Surrogate-model predictions for known or invented materials:

| Crystal | Theory | Dens. [g/cm^3] |
|---|---|---|
| amorphous SiO2–Sc2O3–Al2O3 (63 mol% SiO2, 26.7 mol% Sc2O3, 10.3 mol% Al2O3) | an ML model of a learned potential | 2.87 |
| amorphous Ga23Ge10As26S41 (at.%) | an ML model of a learned potential | 3.77 |
| amorphous Si21Sb15Te15Se49 (at.%) | an ML model of a learned potential | 4.06 |
| amorphous Ge52Te48 (at.%) | an ML model of a learned potential | 5.38 |
| amorphous Sb66Y34 oxynitride with 21% N | an ML model of a learned potential | 5.15 |
| amorphous GeO2–Al2O3 (84.4 mol% GeO2, 15.6 mol% Al2O3) | an ML model of a learned potential | 3.17 |
| amorphous As33Ge21S27Se19 | an ML model of a learned potential | 3.75 |
| amorphous Al4Se96 (at.%) | an ML model of a learned potential | 4.00 |
| amorphous As17Te13Se70 (at.%) | an ML model of a learned potential | 4.44 |
| amorphous Si69Ti31 oxide | an ML model of a learned potential | 2.55 |
| amorphous Ga17Ge37Sb41Se5 (at.%) | an ML model of a learned potential | 5.31 |
| amorphous Al23Ga6As28Se43 (at.%) | an ML model of a learned potential | 4.08 |